Machine-learning estimates, not calculations

With ML-r²SCAN+rVV10, we obtain for P21/m PbTi3O7(100) on Pm-3m BaZrO3(110) a work of separation of 0.71 J/m². Calculations on Pm-3m ScPt(110) on Pnma SrSnO3(001) with ML-r²SCAN+rVV10 (remark: this method failed a lab check: work of separation) yield a work of separation of 2.76 J/m². With ML-r²SCAN+rVV10, we obtain for Ibam Ti6Ge5(110) on I4/mmm TiH2(101) a work of separation of 2.53 J/m². Calculations on P4/mbm Hf3Ge2(110) on Pnma SrZnO2(100) with ML-r²SCAN+rVV10 (remark: this method failed a lab check: work of separation) yield a work of separation of 2.27 J/m².